crystal, space group, system, method, remark, ΔE_f(q = +2) with the Fermi energy at the VBM [eV]
Bi24 Sb7 Te48 V1, "Pmma, no. 51", "point defect N(Sb), at the chemical potential limit most favorable to the defect", ML-r2SCAN+rVV10 with HSE06 band edges, further charges may be stable, 2.82
MoO₃ (molybdenum trioxide), "P2₁/c, no. 14", "point defect Oᵢ, at the chemical potential limit most favorable to the defect", ML-r2SCAN with HSE06 band edges, further charges may be stable, -0.32
S4 Sc2 Sn1, "Cmcm, no. 63", "point defect V(Sn), at the chemical potential limit most favorable to the defect", ML-r2SCAN+rVV10 with HSE06 band edges, further charges may be stable, 1.33
olivine-type Mg₂SiSe₄, -, "vanadium substitutional on Mg, at the chemical potential limit most favorable to the defect", ML-r2SCAN with HSE06 band edges, further charges may be stable, -0.28
Cd5 Mg1 S1 Se5, "P1̄, no. 2", "point defect Cd(Mg), at the chemical potential limit most favorable to the defect", ML-r2SCAN+rVV10 with HSE06 band edges, further charges may be stable, 0.68
Cu2 Ge1 Mg1 S3 Se1, "Cm, no. 8", "point defect V(Mg), at the chemical potential limit most favorable to the defect", ML-r2SCAN with HSE06 band edges, further charges may be stable, 2.52
MgZnS2, Cm, "Zn vacancy, in the growth that favours it most", ML-r2SCAN+rVV10 with HSE06 band edges, further charges may be stable, 1.29
P1 S1 Sc1 Se3, "P1̄, no. 2", "point defect Cr(Sc), at the chemical potential limit most favorable to the defect", ML-r2SCAN+rVV10 with HSE06 band edges, further charges may be stable, 0.63
MgAs2, I4122, "Ge on As's site, in the growth that favours it most", ML-r2SCAN with HSE06 band edges, further charges may be stable, 1.41
Ge1 O8 Y4, "Pnma, no. 62", "point defect C(O), at the chemical potential limit most favorable to the defect", ML-r2SCAN with HSE06 band edges, further charges may be stable, -0.07
Ba3 Fe2 O6, "I4/mmm, no. 139", "point defect V(O), at the chemical potential limit most favorable to the defect", ML-r2SCAN with HSE06 band edges, further charges may be stable, -3.44
Ag3 Sb1 Se3, "Pnma, no. 62", "point defect Seᵢ, at the chemical potential limit most favorable to the defect", ML-r2SCAN with HSE06 band edges, further charges may be stable, 0.95
CaBi2Ta2O9, Cmc21, "B on O's site, in the growth that favours it most", ML-r2SCAN with HSE06 band edges, further charges may be stable, -0.44
CaSiAs2, I-42d, "interstitial Si, in the growth that favours it most", ML-r2SCAN with HSE06 band edges, further charges may be stable, 1.54
Ba3 Sn2, "P4₃2₁2, no. 96", "point defect Zn(Sn), at the chemical potential limit most favorable to the defect", ML-r2SCAN with HSE06 band edges, further charges may be stable, 1.07
CdIn2SnAs4, P-1, "As vacancy, in the growth that favours it most", ML-r2SCAN+rVV10 with HSE06 band edges, further charges may be stable, 1.88